# Values estimated by a neural network for materials that may not exist

We ran ML-r²SCAN on YB12 deposited on ZnO(0001) and found that its interface energy is -2.0 J/m².
We ran ML-r²SCAN on YAu on AlGaSb2(001) and found that its interface energy is -0.1 J/m².
We ran ML-r²SCAN on NiBi2 deposited on InAlAs2(110) and found that its interface energy is 0.5 J/m².
We ran ML-r²SCAN on ZrB2 on 4H-SiC(000-1) and found that its interface energy is 1.4 J/m².
When Pt3Pb on GaP(001) is calculated with ML-r²SCAN, the interface energy is -0.3 J/m².
When Os deposited on InAlP2(001) is calculated with ML-r²SCAN, the interface energy is 1.6 J/m².
We ran ML-r²SCAN on Ir on ZnO(10-10) and found that its interface energy is 2.6 J/m².
We ran ML-r²SCAN on PtGa2 deposited on AlP(001) and found that its interface energy is 0.9 J/m².
We ran ML-r²SCAN on CaSi deposited on In2AsP(001) and found that its interface energy is -0.6 J/m².
When OsB2 deposited on F-terminated diamond(111) is calculated with ML-r²SCAN, the interface energy is -3.2 J/m².
When HfGa2 deposited on ZnO(000-1) is calculated with ML-r²SCAN, the interface energy is -2.4 J/m².
We ran ML-r²SCAN on ZrRu deposited on BeTe(110) and found that its interface energy is 0.7 J/m².
We ran ML-r²SCAN on Nb5Si3 on ZnSe(110) and found that its interface energy is 1.2 J/m².
We ran ML-r²SCAN on EuSi2 on c-BN(001) and found that its interface energy is 3.3 J/m².
We ran ML-r²SCAN on Ca deposited on InP(110) and found that its interface energy is -3.3 J/m².
We ran ML-r²SCAN on AuCu deposited on InAlP2(110) and found that its interface energy is 0.7 J/m².